Surrogate-model predictions

| crystal | case | functional | result |
|---|---|---|---|
| theta-aluminum(III) oxide | Mg on the Al site next to Cl at an interstitial site | ML-HSE | pair binding energy (positive = bound) for (Mg$_\text{Al}$-Cl$_\text{i}$)[-] formed from Mg$_\text{Al}$[-] + Cl$_\text{i}$[0] 0.49 eV |
| 4H-carborundum | vanadium on the Si site next to Ni at an interstitial site | ML-predicted HSE | pair binding energy (positive = bound) for E$_F$ at the VBM -0.03 eV |